Machine-learning estimates for real and hypothetical materials (not calculations):

According to ML-r²SCAN+rVV10, the h-BN monolayer/titanium diselenide interface has an unrelaxed interfacial cleavage energy of 0.26 J/m².